According to ML-r2SCAN+rVV10, BeSe (space group P6_3mc) has a bulk modulus of elasticity of 78 GPa.

According to ML-DFT (r2SCAN), CaY3N (space group Pmmm) has a bulk modulus of elasticity of 49 GPa.